Estimated by a model fitted to DFT

RuAl(110) on SnO2-ended BaSnO3(001) (cubic perovskite structure); ML-estimated r2SCAN+rVV10 (remark: this method failed a lab check: a work of adhesion's change between two substrates); work of separation (WoS) 2.2 J m⁻²
Al(001)/C49-type ZrSi$_{2}$(001) interface; ML-estimated r2SCAN+rVV10 (remark: this method has passed no lab check, and failed one on pairs that react); work of separation (WoS) 2.3 J m⁻²
C2/m Ni3Sn4(100) on R3m NiS(11-20); ML-estimated r2SCAN+rVV10; work of interfacial separation 2 J m⁻²
P42/n Hf3Ge(110) on P63/mmc Nb2AlC(0001); ML-estimated r2SCAN+rVV10; work of interfacial separation 4.8 J m⁻²
Cd(0001) on MgF2(101) (rutile structure); ML-estimated r2SCAN+rVV10 (remark: this method failed a lab check: a work of adhesion's change between two substrates); work of separation (WoS) 0.3 J m⁻²
Re(0001) on YAlO3(001) (orthorhombic perovskite structure); ML-estimated r2SCAN+rVV10 (remark: this method failed a lab check: a work of adhesion's change between two substrates); work of separation (WoS) 1.7 J m⁻²
ζ-Fe2N-type W$_{2}$C(101) grown on rhombohedral PdCoO$_{2}$(01$\bar{1}$2); ML-estimated r2SCAN+rVV10; work of interfacial separation 3.1 J m⁻²
cubic BAs(110) grown on cubic ZnGa$_{2}$O$_{4}$(110); ML-estimated r2SCAN+rVV10; work of interfacial separation 2 J m⁻²